Properties predicted by machine learning for materials that may not exist.

Sr16La3ThAu20 in P4/mmm was studied in ML-r2SCAN meta-GGA, where its plasma frequency equals 4.20 eV.
Ce2US3 in P-3m1 was studied in ML-r²SCAN+rVV10, where its plasma frequency equals 2.35 eV.
Mn3SiN in Cmcm was studied in ML-r2SCAN meta-GGA, where its plasma frequency equals 2.36 eV.
Cu3P3Pd2Au4 in P-62m was studied in ML-r2SCAN meta-GGA, where its plasma frequency equals 4.21 eV.
Y4Co2Ba3 in P2/m was studied in ML-r2SCAN meta-GGA, where its plasma frequency equals 1.48 eV.
Ca12Sn2GeAu9 in P42/n was studied in ML-r2SCAN meta-GGA, where its plasma frequency equals 2.59 eV.
SnIr2Pd2Rh4 in I4/mcm was studied in ML-r²SCAN, from the Fermi surface, where its mean plasma frequency equals 4.28 eV.
Within ML-r2SCAN meta-GGA, V4RhZn in P4/mmm is found to have a plasma frequency of 3.27 eV.
LaPt2Ge in Cmcm was studied in ML-r²SCAN+rVV10, from the Fermi surface, where its mean plasma frequency equals 3.88 eV.
Within ML-r2SCAN meta-GGA, Ba3Sr2Cu30Te15Au10 in P1 is found to have a plasma frequency of 1.53 eV.
MnV4Cr3Fe2Cu in P3m1 was studied in ML-r2SCAN meta-GGA, where its plasma frequency equals 2.63 eV.
Sr8Pd2As in P-1 was studied in ML-r²SCAN+rVV10, where its plasma frequency equals 1.73 eV.
Within ML-r2SCAN meta-GGA, La5In3Fe4Co3 in C2 is found to have a plasma frequency of 1.62 eV.
Within ML-r2SCAN meta-GGA, YPt2Sn5 in Immm is found to have a plasma frequency of 4.12 eV.
Within ML-r2SCAN meta-GGA, SrSbGe in Immm is found to have a plasma frequency of 4.27 eV.
Within ML-r2SCAN meta-GGA, La3Ga2In4 in C2/m is found to have a plasma frequency of 2.90 eV.
Mg3IrPt2 in C2/m was studied in ML-r2SCAN meta-GGA, where its plasma frequency equals 5.09 eV.
Mg3Sc4Nb3V5Ni3 in P21 was studied in ML-r2SCAN meta-GGA, where its plasma frequency equals 1.49 eV.
Within ML-r²SCAN+rVV10, Sr2AgHg3Sb4 in P-4m2 is found to have a plasma frequency of 4.05 eV.
Cr2SbS in R3m was studied in ML-r2SCAN meta-GGA, where its plasma frequency equals 2.88 eV.
Within ML-r2SCAN meta-GGA, Ir2ScAl in I4/mmm is found to have a plasma frequency of 2.59 eV.
Within ML-r²SCAN, from the Fermi surface, La3Ag11Pd2Au3 in P1 is found to have a mean plasma frequency of 3.38 eV.
Within ML-r2SCAN meta-GGA, Mg14ZrZn in I-4 is found to have a plasma frequency of 3.67 eV.
ThCo9Si2 in Pbam was studied in ML-r2SCAN meta-GGA, where its plasma frequency equals 2.54 eV.
In2AgAu5 in I4/mmm was studied in ML-r2SCAN meta-GGA, where its plasma frequency equals 7.60 eV.
Within ML-r²SCAN, from the Fermi surface, Cu5Pt3Rh4 in P-31m is found to have a mean plasma frequency of 4.95 eV.
Within ML-r2SCAN meta-GGA, Sc4Cu5As8 in Amm2 is found to have a plasma frequency of 4.10 eV.
Within ML-r2SCAN meta-GGA, Pd5AlTe2 in I4/mmm is found to have a plasma frequency of 3.49 eV.
La3Zn4P2Pt7Au3 in Pm was studied in ML-r2SCAN meta-GGA, where its plasma frequency equals 3.30 eV.
Pr8C8Cl5 in P21/c was studied in ML-r2SCAN meta-GGA, where its plasma frequency equals 1.89 eV.
ScVMn4 in R3m was studied in ML-r2SCAN meta-GGA, where its plasma frequency equals 2.65 eV.
TiTa2Ir3 in Cmmm was studied in ML-r2SCAN meta-GGA, where its plasma frequency equals 5.40 eV.